Machine-learning estimates, not calculations

formula & symmetry & system & functional & remark & result \\
\hline
bixbyite In2O3 & - & La on In's site next to W on In's site & ML-estimated HSE06 & - & binding energy (positive if they attract) (Fermi level at mid-gap) 0.19 eV \\
HfO2 & Pca21 & extra, interstitial Cr atom beside Mo on the Hf site & ML-estimated HSE06 & shallow levels aren't counted & charge transition level (+4/+3) below the conduction band minimum 3.76 eV \\
α-Al2O3 & R-3c & complex of Sn substituting for Al and W on the Al site & surrogate HSE06 & - & energy released by the reaction Sn_Al(-1) + W_Al(-1) → Sn_Al–W_Al(-2) 0.5 eV \\
β-Ga2O3 & - & N replacing an O atom paired with Sb at a Ga site & ML-predicted HSE06 & shallow levels aren't counted & energy of the +2/+1 transition above the valence band top 0.98 eV \\